Please note that all values here are machine-learned estimates of the indicated method's results, not actual calculations or measurements. Some random noise has been added.

Within ML-HSE06, the binding energy (positive if they attract) (between neutral defects) for a vacancy of N next to interstitial N in beta-Si3N4 (P63/m) comes to 9.2 eV.
Estimated pair binding energy for neutral defects (isolated defects minus complex) for the Sb_P-S_P complex in GaP (gallium phosphide) (ML-HSE06): about -0.2 eV.
System: the Ni_i defect in the interfacial region of TiSi/SiGe (110) (remark: an idealized interface); functional: ML-r2SCAN; interface segregation energy (referenced to the dopant inside the semiconductor, negative if the best interface site attracts it): -2.5 eV.
With exchange and correlation described by ML-HSE06, the binding energy Eb for neutral defects (energy released on pairing) for interstitial F next to interstitial Ta in 3C-SiC (F-43m) is 2.3 eV.
The vacancy-dopant cluster binding energy (amount by which the neutral cluster lies below all its isolated neutral parts) obtained with ML-HSE06 for a single MgBe3V defect in diamond cubic elemental silicon is about 5.5 eV.
The entry for Ge-site F paired with Ge-site Zn (F_Ge–Zn_Ge) in zinc-blende SiGe (ordered alloy) records the ML-HSE06 binding energy (positive if they attract) (between neutral defects) as 1.28 eV.
Note on Mn_La–S_i in rhombohedral perovskite LaAlO3: binding energy of the complex (positive if bound) for neutral pair from neutral constituents with ML-HSE06 is 4.2 eV.
Result for one Fe atom in an interstitial position at the Si (001) face beneath a layer of Re (remark: an idealized interface), ML-r2SCAN level, segregation energy (final minus initial energy as the dopant leaves the semiconductor interior for the best interface site): -2.9 eV.
What does ML-HSE06 give for the pair binding energy for neutral pair from neutral constituents (energy cost of separating the pair) of the sulfur interstitial adjacent to oxygen-site nitrogen in cubic scandium(III) oxide (Ia$\bar{3}$)? about 1.8 eV.
Going by ML-r2SCAN, the interface segregation energy (referenced to the dopant inside the semiconductor, negative if the best interface site attracts it) for the Al interstitial at the interface that Si (001) forms with amorphous Nb2O5 (remark: an idealized interface; a learned potential made the glass) should be -3.31 eV.
Based on ML-r2SCAN+rVV10, the impurity-modified work of separation for the Ir (001)/IrO2 (101) junction incorporating 0.55 ML of O (remark: this method has passed no lab check, and failed one on pairs that react) is estimated at 1.9 J/m2.
Using ML-r2SCAN, we find that the best-site segregation energy (interface minus semiconductor interior) for Au at an interstitial site at the buried interface of Pd2B (relaxed from COD 1511294)-covered Si (001) (remark: an idealized interface) is -2.32 eV.
As for Li at an interstitial site at the buried interface of BaSi-covered Si (001) (remark: an idealized interface), the interfacial segregation energy (energy at the preferred interface site, taking the semiconductor interior as zero) with ML-r2SCAN comes out at -0.6 eV.
